Ru (space group P63/mmc), dilute Al solute by ML-r2SCAN meta-GGA => heat of solution from its element -0.64 eV
gallane (space group R-3c), (10-14) surface plane, from the bulk band edges by ML-r2SCAN meta-GGA => ionization potential 7.10 eV
Ac2Np2Te5 (space group P21/m) by ML-r2SCAN+rVV10 => estimated band gap 0.07 eV
Sb₂S₃ (101) on a tetragonal GeO₂ (110) substrate by ML-r2SCAN+rVV10 with HSE06 band edges => valence offset (film less substrate) 2.50 eV
Zn₂CdTe₂S (space group Cmc2₁), (0 6 1) surface plane by ML-r2SCAN+rVV10 => ionization potential 5.73 eV
BaPt₄Si₁₂ (space group Im-3) by ML-r2SCAN meta-GGA => estimated band gap 0.00 eV
Fm-3m Cu(111) on F-43m TiPtGe(110) by ML-r2SCAN+rVV10 with HSE06 band edges (remark: this method failed a lab check) => electron barrier 0.96 eV
non-crystalline La₀.₅₃Ta₀.₂₄Ti₀.₂₃O₁.₈₆ by ML-r2SCAN+rVV10 (remark: a learned potential made the glass) => density 6.35 g/cm³
film of Yb₃Si₅ (10-10) on LiNbO₂ (0001) by ML-r2SCAN+rVV10 with HSE06 band edges (remark: this method failed a lab check) => electron barrier 1.96 eV
HfGe₂ on CdS (000-1) by ML-r2SCAN meta-GGA => interface energy -0.79 J/m²
Nb₃Pt on CdS (000-1) by ML-r2SCAN meta-GGA => interface energy 0.15 J/m²
glassy 59.2SiO2–29.6Sc2O3–11.3Y2O3 (mol%) by ML-r2SCAN meta-GGA (remark: a learned potential made the glass) => estimated gap with tail states 4.38 eV